Within ML-r2SCAN, Ir3Sc on a-Al2O3 (remark: a learned potential made the glass; this method failed a lab check) is found to have an effective gate work function φ_m,eff of 4.2 eV.

crystalline VW on a-HfO2, interfacial oxygen 2 nm⁻² was studied in ML-r2SCAN (remark: a learned potential made the glass; this method failed a lab check), where its effective gate work function φ_m,eff equals 4.0 eV.